Approximate values from a learned model for materials that may not exist:

crystal; space group; case; functional; result
Ti4N2PSe; P-6m2; -; ML-r2SCAN; bulk over shear modulus 1.49
Sr2Pd2Ga3Zn; Cm; -; ML-r2SCAN; longitudinal sound speed 3.68 km/s
Al2As5Ti; #55; -; ML-r2SCAN; interband ε2 (1 eV) 15.1
Bi3Ce3K2Na4Se12; #14; -; ML-r²SCAN+rVV10; estimated least direct gap with spin-orbit coupling 0.38 eV
As8Se3Si6; #156; -; ML-r²SCAN+rVV10; Poisson ratio 0.227
Tl(0001) on MoO2(−101) (tugarinovite structure); -; -; ML-r²SCAN+rVV10; spacing 2.27 Å
AuCa2Cu; #225; -; ML-r2SCAN; Debye temperature 214 K
MgSrTe2; #166; 300 K; ML-r²SCAN+rVV10; median lifetime (heat carriers) 6.2 ps